Estimated by a model fitted to DFT

hexagonal Ru (10-11) grown on cubic SrPd2 (110)
functional: surrogate r²SCAN+rVV10
W_sep: 3.1 J/m²

trigonal Ag2F (01-11) grown on orthorhombic SrZnO2 (100)
functional: surrogate r²SCAN+rVV10
remark: this method failed a lab check: work of separation
W_sep: 0.8 J/m²

tetragonal Mo5Si3 (101) grown on rhombohedral MgPdF6 (01-12)
functional: surrogate r²SCAN+rVV10
remark: this method failed a lab check: work of separation
W_sep: 3.7 J/m²

bcc Li (111) grown on hexagonal MnSb (10-10)
functional: surrogate r²SCAN+rVV10
W_sep: 2 J/m²

Al3Sc (111)/RuB2 (210) interface
functional: surrogate r²SCAN+rVV10
remark: this method has passed no lab check, and failed one on pairs that react
W_sep: 3.1 J/m²

tetragonal Sr2Nb5O9 (001) grown on rhombohedral Sr2NI (0001)
functional: surrogate r²SCAN+rVV10
remark: this method failed a lab check: work of separation
W_sep: 0.5 J/m²

MAX-phase Zr2InN (0001) grown on hexagonal CaAgAs (10-10)
functional: surrogate r²SCAN+rVV10
remark: this method failed a lab check: work of separation
W_sep: 2.9 J/m²

tetragonal Hf2Si (001) grown on bcc Ta (100)
functional: surrogate r²SCAN+rVV10
W_sep: 4.8 J/m²

cubic Co2MnGa (110) grown on body-centered tetragonal In (001)
functional: surrogate r²SCAN+rVV10
W_sep: 2.1 J/m²

Cmcm CaAg(010) on Pmn21 Cu2HgSiS4(010)
functional: surrogate r²SCAN+rVV10
remark: this method failed a lab check: work of separation
W_sep: 1.2 J/m²

trigonal Ti2O (0001) grown on SiO2 (100) (I-42d)
functional: surrogate r²SCAN+rVV10
remark: this method failed a lab check: work of separation
W_sep: 3.5 J/m²

C15 NdPt2 (110) grown on rhombohedral Ga2O3 (01-12)
functional: surrogate r²SCAN+rVV10
remark: this method failed a lab check: work of separation
W_sep: 2.1 J/m²

Immm CsO(011) on I41/a SrMoO4(101)
functional: surrogate r²SCAN+rVV10
W_sep: 0.5 J/m²

P-6m2 WN(10-10) on Fd-3m Si(100)
functional: surrogate r²SCAN+rVV10
remark: this method failed a lab check: work of separation
W_sep: 1.7 J/m²

fcc Al (111) grown on tetragonal BaTiO3 (100)
functional: surrogate r²SCAN+rVV10
remark: this method failed a lab check: work of separation
W_sep: 1.4 J/m²

cubic ZrIr3 (111) grown on trigonal SrZn2As2 (0001)
functional: surrogate r²SCAN+rVV10
remark: this method failed a lab check: work of separation
W_sep: 2.3 J/m²

tetragonal Ni2B (101) grown on δ-NbN (100)
functional: surrogate r²SCAN+rVV10
W_sep: 3.2 J/m²

cubic ThN (100) grown on pyrochlore La2Zr2O7 (110)
functional: surrogate r²SCAN+rVV10
remark: this method failed a lab check: work of separation
W_sep: 1.5 J/m²

cubic TaN (100) grown on orthorhombic CuTe (001)
functional: surrogate r²SCAN+rVV10
W_sep: 1.2 J/m²

CoAl (110)/PdSi (111) interface
functional: surrogate r²SCAN+rVV10
remark: this method has passed no lab check, and failed one on pairs that react
W_sep: 3.4 J/m²

hexagonal Ru (10-10) grown on α-Pt2Si (100)
functional: surrogate r²SCAN+rVV10
W_sep: 4.3 J/m²

P-6m2 ZrTe(10-10) on I4/mcm Zr2Ni(101)
functional: surrogate r²SCAN+rVV10
W_sep: 1.6 J/m²

hexagonal Dy (10-11) grown on rhombohedral Ni3C (01-12)
functional: surrogate r²SCAN+rVV10
W_sep: 3.9 J/m²

cubic SrMg (111) grown on tetragonal Ta5Ge3 (110)
functional: surrogate r²SCAN+rVV10
W_sep: 2.3 J/m²